Estimates, from a fitted model

Table. ML-estimated a lattice parameter [ångströms].
SmB11Ti [I4/mmm] | 7.27
Cd$_{4}$Be$_{3}$Si$_{3}$SO$_{12}$ [No. 218] | 8.56
Mn$_{2}$Bi$_{2}$O$_{7}$ [No. 227] | 9.97
SrMg2Hf4O11 [P63/mmc] | 6.150
PrPt2Ga2Si [I4/mmm] | 4.406
Sn$_{4}$Cr [No. 229] | 7.70
SmGaTeO$_{6}$ [No. 163] | 5.147
Hf$_{2}$CO [No. 194] | 3.220
GePd$_{3}$ [No. 223] | 4.673
Nb$_{0.5}$V$_{0.5}$Ge [No. 225] | 5.727
BaTiCl$_{6}$ [No. 166] | 8.83
SmOs2 [P63/mmc] | 5.952
HfV2Si4 [I4/mmm] | 5.865
ScNi2SbSn [I4/mmm] | 5.663
Ca1.5Ba0.5RuO4 [I41/acd] | 7.04
Al$_{0.6}$Ga$_{2.4}$Ni$_{2}$ [No. 164] | 4.166